Surrogate-model predictions

{"compound": "Re(0001) on BN(0001) (layered boron nitride structure)", "method": "surrogate r²SCAN+rVV10", "remark": "this method failed its lab check", "work of separation [J/m²]": 0.6}